Estimated by a model fitted to DFT

Compound & Symmetry & System & Method & Remark & Transition level above valence band (-1/-2) [eV] \\
\hline
4H-SiC & P63mc & vacancy of Si next to interstitial Fe & ML-estimated HSE06 & shallow levels aren't counted & 2.25 \\